Learned estimates of DFT results for real and hypothetical materials (not simulated directly).

[ML-r²SCAN+rVV10] Li2 Mg1 S4 Sn1 [Pmn21]: gap slope with pressure = 55 meV/GPa
[ML-r2SCAN] LaNiC2 (lanthanum nickel carbide) [R-3m]: cohesive energy = 6.21 eV/atom
[ML-r²SCAN+rVV10 with HSE06 band edges] Sb1 Sc1 Se3 [P21/m], Te substituting for Sb (Te_Sb), at the allowed chemical potentials that minimize its formation energy (remark: further charges may be stable): formation energy with Fermi level at valence band top (charge +1) = 0.53 eV
[ML-r²SCAN, against HSE06's band edges] Ce1 Cl1 O4 P1 [C2/m], Nb substituting for P (Nb_P): defect's deepest level, from the nearer band edge = 0.60 eV
[ML-r²SCAN+rVV10] Al2 In1 Sb3 [Cc], 300 K: lattice thermal conductivity = 16.0 W/(m K)
[ML-r2SCAN] LaTi2O5 [C2/c]: density = 5.05 g/cm³
[ML-HSE06] Cu2 Dy1 Lu1 O4 [P-3m1] (remark: 4f levels left out): estimated least direct gap = 4.00 eV
[ML-HSE06] IrAgO2 [P21/m], Ag vacancy (remark: further charges may be stable): transition level below conduction band (0/-1) = 1.73 eV
[ML-r2SCAN] Cu1 Ni3 O4 [P-4m2]: largest spin moment within a sphere = 1.51 μB
[ML-r2SCAN] NaSr2Ca3DyCu3 [Cmcm]: plasmonic quality −ε1/ε2 at 633 nm = 1.25
[ML-r²SCAN+U+rVV10 shifted to the HSE06 gap] Cs3PbCu2Cl9 [P-3m1]: refractive index at 589 nm = 1.47
[ML-r²SCAN shifted to the HSE06 gap] B1 Li1 Rb2 S3 [C2]: Abbe number = 22.7
[ML-r2SCAN] Hg1 O5 Zn4 [I-4m2]: estimated least direct gap slope with log volume = -0.37 eV
[ML-r²SCAN+U] Cu2 Mn1 O5 Si1 [C2/m], 300 K: lattice thermal conductivity in 100 nm grains = 2.24 W/(m K)
[ML-r2SCAN] Ga1 Pd1 Si2 Sr1 [P4/nmm]: interband ε2 (0.75 eV) = 40.8
[ML-r2SCAN] Ir2 La4 Zr1 [C2/m]: states at the Fermi level = 0.92 per eV per atom